| Crystal | Symmetry | Method | Remark | Top optical phonon [cm-1] |
|---|---|---|---|---|
| Al2SnSe | I-42d | ML-DFT-r2SCAN | without LO-TO splitting | 359 |
| AlPdO2 | P6_3/mmc | ML-DFT-r2SCAN | without LO-TO splitting | 780 |
| Na2Lu6Mo3S13 | Pm | ML-DFT-r2SCAN | without LO-TO splitting | 382 |
| YAl3C3 | P4_2/mnm | ML-DFT-r2SCAN | without LO-TO splitting | 832 |
| CdBe3Se4 | I-42m | ML-r2SCAN+rVV10 | without LO-TO splitting | 545 |
| BGGS | P3 | ML-DFT-r2SCAN | without LO-TO splitting | 427 |
| Ba3Co2MoO9 | Immm | ML-DFT-r2SCAN | without LO-TO splitting | 757 |
| Na2Sr2Ca2Sn2Te4Se3 | P2_1 | ML-r2SCAN+rVV10 | without LO-TO splitting | 213 |
| Ta2Mn2Nb8N7 | Cm | ML-DFT-r2SCAN | without LO-TO splitting | 628 |
| Cd7MgIr2O12 | P-3m1 | ML-PBEsol+U | without LO-TO splitting | 621 |
| KCoAsIrS4 | R-3m | ML-DFT-r2SCAN | without LO-TO splitting | 386 |
| ZrMn6Re3Ir2O24 | Pmm2 | ML-r2SCAN+U | without LO-TO splitting | 839 |
| CsAl(NH2)4 | P4/n | ML-r2SCAN+rVV10 | without LO-TO splitting | 3663 |
| CoCd12As23 | P1 | ML-r2SCAN+rVV10 | without LO-TO splitting | 278 |
| KMoP2O7 | P21/c | ML-r2SCAN+U | without LO-TO splitting | 1255 |
| SnB2O3F2 | P31m | ML-DFT-r2SCAN | without LO-TO splitting | 1065 |
| Ga4SbAsP2 | Pmn2_1 | ML-r2SCAN+rVV10 | without LO-TO splitting | 358 |
| Hf6RhS2O4 | C2/m | ML-DFT-r2SCAN | without LO-TO splitting | 534 |
| NdZr3Sn3S14 | P-4 | ML-r2SCAN+rVV10 | without LO-TO splitting | 389 |
| Mo6Co6C | Fd-3m | ML-DFT-r2SCAN | without LO-TO splitting | 584 |
| HfZr | C2/m | ML-DFT-r2SCAN | without LO-TO splitting | 164 |
| VCrGe2 | Cmmm | ML-DFT-r2SCAN | without LO-TO splitting | 320 |
| MgGaF5 | C222_1 | ML-DFT-r2SCAN | without LO-TO splitting | 634 |
| Pr2Se2(CN2) | P1 | ML-DFT-r2SCAN | without LO-TO splitting | 2227 |
| La3AgO5 | Pbca | ML-DFT-r2SCAN | without LO-TO splitting | 575 |
| Ca5FeSb4 | Cm | ML-DFT-r2SCAN | without LO-TO splitting | 230 |
| Np3MoO7 | Cmc21 | ML-r2SCAN+U | without LO-TO splitting | 639 |
| Rb5ScSn5As8 | Ibam | ML-r2SCAN+rVV10 | without LO-TO splitting | 265 |
| CAsOF7 | P-1 | ML-r2SCAN+rVV10 | without LO-TO splitting | 1559 |
| Mg5Al6O14 | P2/m | ML-DFT-r2SCAN | without LO-TO splitting | 842 |
| CaAlOF3 | P2_1/c | ML-DFT-r2SCAN | without LO-TO splitting | 784 |
| BaB2C2 | I4/mcm | ML-DFT-r2SCAN | without LO-TO splitting | 1220 |